Estimated by a model fitted to DFT

We ran ML-HSE06 on the nearest-neighbour pair of C substituting for O and one O atom in an interstitial position in corundum (Al2O3) (remark: shallow levels aren't counted) and found that its ε(+4/+3) above the valence band maximum is 1.75 eV.